Q: What does ML-r²SCAN give for La14Zn14Ni19Ge33 [Cmcm]?
A: The bulk modulus K is 104 GPa.

Q: What does ML-r²SCAN+U give for Mo3As5Ir2O20 [Cmmm]?
A: The bulk modulus K is 148 GPa.